Output of a DFT surrogate for possibly hypothetical materials

- RaZn(BO3)F (space group P-6): ML-r²SCAN square of the maximum thickness-mode electromechanical coupling factor 0.19 %
- Cs2S3 (space group Cmc2_1): ML-r2SCAN+rVV10 and r2SCAN square of the maximum thickness-mode electromechanical coupling factor 0.72 %
- Ag2BaSe4Ti (space group I222): ML-r2SCAN+rVV10 and r2SCAN square of the maximum thickness-mode electromechanical coupling factor 0.32 %
- FrHgRaSb (space group F-43m): ML-r²SCAN square of the maximum thickness-mode electromechanical coupling factor 0.31 %
- GeC2O6 (space group R3): ML-r2SCAN+rVV10 and r2SCAN square of the maximum thickness-mode electromechanical coupling factor 0.66 %
- Mn2O12SnTi3 (space group P2_1): ML-r2SCAN+U and HSE06 square of the maximum thickness-mode electromechanical coupling factor 0.30 %
- Ba2LaPrS5 (space group Cmc2_1): ML-r2SCAN+rVV10 and r2SCAN square of the maximum thickness-mode electromechanical coupling factor 1.61 %
- AgF6NiRh (space group P312): ML-r2SCAN+U and HSE06 square of the maximum thickness-mode electromechanical coupling factor 0.22 %
- P2S6Sn (space group R3): ML-r2SCAN+rVV10 and r2SCAN square of the maximum thickness-mode electromechanical coupling factor 0.26 %
- CsO19P5Zr3 (space group Cm): ML-r²SCAN square of the maximum thickness-mode electromechanical coupling factor 0.42 %
- MoO5Se (space group Cc): ML-r²SCAN square of the maximum thickness-mode electromechanical coupling factor 33.79 %
- NiO4Ra2STh (space group Cmc2_1): ML-r²SCAN square of the maximum thickness-mode electromechanical coupling factor 1.50 %
- K2Ta3Zn2InP4N4 (space group Pmn21): ML-r²SCAN square of the maximum thickness-mode electromechanical coupling factor 0.84 %
- CaWTi2O7 (space group C2): ML-r2SCAN+U and HSE06 square of the maximum thickness-mode electromechanical coupling factor 2.45 %
- ordered Mg0.25Hg0.25Cd0.5S (space group I-42m): ML-r2SCAN+rVV10 and r2SCAN square of the maximum thickness-mode electromechanical coupling factor 2.35 %
- CoHf2IrSb2 (space group Pm): ML-r²SCAN square of the maximum thickness-mode electromechanical coupling factor 0.26 %